Q: What does ML-HSE06 hybrid DFT give for BaH2Te2O8 (space group P21/c)?
A: The estimated minimum direct band gap with spin-orbit coupling is 4.3 eV.

Task: estimate the ML-r2SCAN meta-GGA result for Na2Te3O7 (space group P-1).
Answer: estimated minimum direct band gap with spin-orbit coupling 3.6 eV

Task: estimate the ML-r2SCAN meta-GGA result for Ca5NdNbAl2O12 (space group P-42m) (remark: 4f levels left out).
Answer: estimated minimum direct band gap with spin-orbit coupling 3.5 eV

Task: estimate the ML-HSE06 hybrid DFT result for the cesium rubidium niobium telluride Cs2RbNbTe4 (space group Cmcm).
Answer: estimated minimum direct band gap with spin-orbit coupling 1.7 eV

Q: What does ML-r2SCAN meta-GGA give for the cesium cadmium germanide Cs2CdGe (space group Cmcm)?
A: The estimated minimum direct band gap with spin-orbit coupling is 0.6 eV.

Task: estimate the ML-HSE06 hybrid DFT result for Ca4SbPSe (space group Cmcm).
Answer: estimated minimum direct band gap with spin-orbit coupling 1.5 eV

Task: estimate the ML-r2SCAN meta-GGA result for intermetallic Zr2Pt2InBi (space group I-42d).
Answer: estimated minimum direct band gap with spin-orbit coupling 0.9 eV

Task: estimate the ML-r2SCAN+rVV10 result for Au2Sb3Ba2F19 (space group P-1).
Answer: estimated minimum direct band gap with spin-orbit coupling 2.0 eV